(NH4)2S6O8N6 (space group No. 12); ML-r2SCAN+rVV10; electron effective mass: 2.23 m_e
Re5CN (space group No. 164); ML-DFT-r2SCAN; bulk modulus: 367 GPa
Si0.34375Ge0.65625/Zn0.4375Cd0.5625S on Si(110); ML-HSE06+SOC (remark: this method failed a lab check); hole barrier from the first layer into the second: 1.81 eV
Zr2SbON3 (space group No. 164); ML-PBE0; electronic permittivity: 7.48
C20H14S2 (space group No. 15); ML-DFT-HSE06; predicted band gap: 3.32 eV
Ru3Rh/a-HfO2 interface, interfacial oxygen 7 nm⁻²; ML-DFT-r2SCAN (remark: a learned potential made the glass); unrelaxed work of separation: 1.92 J/m²
melt-quenched amorphous Ga2O3–SiO2 (35.1 mol% Ga2O3, 64.9 mol% SiO2); ML-DFT-r2SCAN (remark: a learned potential made the glass); static dielectric constant: 6.77
amorphous P11Ga7Se82; ML-r2SCAN with HSE06's shift (remark: a learned potential made the glass; this method failed a lab check); predicted Tauc gap: 1.42 eV